Estimates, from a fitted model

# ML-estimated high-frequency dielectric constant
MnBi0.1Sb1.9Te4 | 30.2
Li0.75Na0.25IO3 | 3.33
PtCr2Se4 | 14.7
Pb1.83Mg0.74Nb1.26O6.39 | 5.5
CuLi2SiO4 (No. 7) | 2.90
C2/c RbSbO2 | 3.35
Mg2Ca2B12O22 | 2.77
In2Ba3As4 | 9.8
NdSiBO5 | 3.29
Al0.73In0.27N | 4.63
Sn3Ba4S10 | 5.4
Ge3Ga4O12 | 3.13
magnesium germanium diphosphide (No. 122) | 8.2
TiCeO4 | 5.7
Ag2Na2BaGeS5 | 4.92
NiV2S5 | 17.5
dicobalt trioxide | 8.2
BaSiP2 | 8.2
Hg2Cd2Pr2Te7 | 10.5
Fe4Te2P2O15 | 4.13
Hg0.85Ba0.15S | 7.3
Cu0.62Cd0.38Cr2S4 | 8.6
Pb1.83Mg0.1Nb1.9O6.39 | 5.8
S0.99O0.01 | 4.64